# Predictions of a model fitted to DFT (not first-principles results)

compound  space group  system  functional  remark  result
Cr(Se2O5)(SeO4)  Cc  neutral O vacancy, O-rich  ML-r2SCAN  -  E_form 0.93 eV
Zn2LiAgCa  Imm2  -  ML-r2SCAN  -  intraband plasma frequency 6.20 eV
P63/mmc V2AlC(0001) on Fd-3m YNi2(110), fit 4  -  -  ML-r2SCAN+rVV10  this method failed a lab check  work of separation 4.18 J/m2
CaAl2/c-BN(001) interface  -  -  ML-r2SCAN  -  interface energy 3.10 J/m2
(210) NiTiB surface  Pnma  -  ML-RPBE  -  RPBE adsorption energy of C 1.63 eV
GdSi2/AlSb(110) interface  -  -  ML-r2SCAN  -  interface energy 0.02 J/m2
a-ZrO2 with a crystalline Mg3NiN4 overlayer  -  -  ML-r2SCAN  a learned potential made the glass; this method failed a lab check  EWF 3.81 eV
Sn2Mg3Ca  C2/m  -  ML-r2SCAN+rVV10  -  bulk modulus B_0 43.5 GPa